Rough figures, taken from calculations and perturbed at random

| Crystal | System | Theory | Remark | Result |
|---|---|---|---|---|
| zinc-blende GaAs | nearest-neighbor pair of a silicon atom occupying a gallium site and carbon substituting for arsenic | approximate HSE06 | - | complex binding energy for total charge 0 0.41 eV |
| 4H-SiC | O on C's site next to P on Si's site | approximate HSE06 | - | reaction energy gain for O_C(+2) + P_Si(+1) → O_C–P_Si(+3) -1.48 eV |
| Hf0.5Zr0.5O2 in hafnia's polar orthorhombic form, with Hf and Zr in alternate (001) planes | La_Zr-W_Hf pair | approximate HSE06 | - | binding energy (positive if they attract) (La_Zr(-1) + W_Hf(+1) → La_Zr–W_Hf(0)) 0.97 eV |
| β-Si3N4 | nearest-neighbor pair of a H_i interstitial and a B_Si substitution | approximate HSE06 | - | binding energy in the neutral charge state 4.29 eV |
| baddeleyite (ZrO2) | nearest-neighbor pair of Sr in place of one Zr atom and C replacing an O atom | approximate HSE06 | the host may rearrange around C_O(+4) | binding energy (positive if they attract) (C_O(+4) + Sr_Zr(-2) → C_O–Sr_Zr(+2)) 2.11 eV |
| monoclinic HfO2 | tin atom occupying a hafnium site next to substitutional zirconium on the hafnium sublattice | approximate HSE06 | - | equilibrium binding energy at the conduction band's bottom -0.21 eV |
| α-quartz SiO2 | nearest-neighbour configuration of one C atom in place of a host O atom and B on the Si sublattice | approximate HSE06 | - | binding energy in the neutral charge state 3.56 eV |
| corundum (Al2O3) | 1NN complex of one N atom in place of a host O atom with the C_Al substitutional defect | approximate HSE06 | - | binding energy (positive if they attract) (C_Al(-1) + N_O(-1) → C_Al–N_O(-2)) 1.88 eV |
| silicon | B_Si substitutional defect as a nearest neighbour of As on the Si sublattice | approximate HSE06 | - | binding energy (positive if they attract) (Fermi level at mid-gap) 0.36 eV |